Machine-learning estimates for known or invented materials (not calculations)

AgBiS2 (silver bismuth sulfide) (space group P6_3mc, No. 186) | ML-DFT (r2SCAN) | effective hole mass 1.0 m_0
LaOS (space group Cmce, No. 64), interchange of one O atom and one S atom, charge: 0 | ML-DFT (r2SCAN) | formation energy of a close antisite pair 3.3 eV